Estimates, from a fitted model

# ML-estimated ΔH_f [eV/atom]; ML-estimated incompressibility [GPa]; ML-estimated highest phonon frequency [cm⁻¹]
Bi₂NdBrS₄: -1.1, 44.5, 283
Al3Te: -0.23, 50, 362
O₉Ta₂Zn₄ [P3̄c1, trigonal]: -2.4, 157, 804
Ni₄Al₃Yb₅: -0.47, 78, 299
SiCu₈: -0.05, 141, 287
Sb3Au2: -0.06, 70, 154
TiSm₆Ba₅O₁₆: -3.5, 110, 685
Fe₃PrBa₃OF₁₃: -3.4, 68, 566
Os₀.₈₄Ir₀.₁₆: -0.04, 394, 216
Te5O9: -1.1, 46.5, 761
ClGaO: -1.9, 31.6, 770
SnSrF₆: -3.3, 23.4, 622
Tl₂Zr₃Te₃Se₆: -1.0, 31.7, 242
Zn₂Eu [Imma, orthorhombic]: -0.34, 42.6, 177
Cs3LaF6: -3.5, 26.0, 372
Dy₂EuSe₂Cl₄: -2.5, 46.1, 258